crystal  theory  remark  energy of formation from the elements [eV per atom]
C0.89B0.11 glass (density 2.308 g/cm³)  ML-r2SCAN+rVV10  a learned potential made the glass  0.55